The following values are all machine-learning estimates of the named functional's results, rather than calculations or measurements. Some random noise has been added.

With surrogate DFT-r2SCAN, the relaxed work of adhesion for the Nb(110)/TiN(001) boundary decorated with 1 ML of N (remark: not checked against measurements) is 0.61 J/m^2.
At the surrogate DFT-r2SCAN level, the segregation energy (dopant energy at the best interface site minus that inside the semiconductor) for one Mo atom in an interstitial position at the interface between ErSi and Ge(001) (remark: an idealized interface) is -2.1 eV.
In the case of the Pt(001)/O-terminated PdCoO2(0001) stack with F at a coverage of 0.82 ML between the layers (remark: this method has passed no lab check, and failed one on pairs that react), the impurity-modified work of separation from surrogate r2SCAN+rVV10 is 0.53 J/m^2.
The short answer is that the surrogate DFT-r2SCAN segregation energy (energy change on moving the dopant from inside the semiconductor to its most stable interface site) for the S_i defect in the interfacial region of Rh2Si/Si(111) (remark: an idealized interface) is about -1.0 eV.
Surrogate DFT-HSE06 predicts the binding energy of the complex (energy released on pairing) for neutral pair from neutral constituents for the Te–Zr complex (Te_O–Zr_i) in HfSiO4 (I41/amd, No. 141) to be 0.81 eV.
Within the surrogate DFT-HSE06 approximation, the binding energy (positive if they attract) (between neutral defects) for interstitial Ti next to interstitial Zn in bixbyite In2O3 (Ia-3) takes the value 0.0 eV.
Surrogate DFT-r2SCAN predicts the segregation energy for the TiCu2Al/Si(110) interface with interstitial Au (remark: an idealized interface) to be about -3.3 eV.
For the work of adhesion (energy per area to part the interface into relaxed surfaces, leaving the impurity where the energy is lower) for the Pt(001)-on-RuO2(101) interface carrying an amount of O equivalent to 2/3 ML (remark: not checked against measurements), the surrogate DFT-r2SCAN value is 1.5 J/m^2.
